- Na2ZnGeS4 [I-4]: ML-r²SCAN predicted E_g^dir 3.17 eV
- MgZn2F6 [Ibam]: ML-HSE predicted E_g^dir 6.69 eV
- HoGaO3 [P63cm]: ML-r²SCAN (remark: 4f levels left out) predicted E_g^dir 3.59 eV
- Na4SrNi6Pb2O13 [Pm]: ML-r²SCAN predicted E_g^dir 0.48 eV
- CrRh2Ni3(PO4)6 [P1]: ML-r²SCAN+U predicted E_g^dir 0.14 eV
- Fe2(OH)3Br [C2/m]: ML-r²SCAN+U predicted E_g^dir 2.61 eV
- Ge6H31C27O9 [P-1]: ML-HSE predicted E_g^dir 3.33 eV
- Ag16B15NO32 [P1]: ML-r²SCAN predicted E_g^dir 0.99 eV
- Ga4GeAs2S [I-4]: ML-HSE predicted E_g^dir 1.44 eV
- strontium diphosphate [C2/m]: ML-r²SCAN predicted E_g^dir 5.58 eV
- CsY2InSe4 [P1]: ML-HSE predicted E_g^dir 2.09 eV
- Y4TaNb3Sb8Rh8 [P1]: ML-r²SCAN predicted E_g^dir 0.95 eV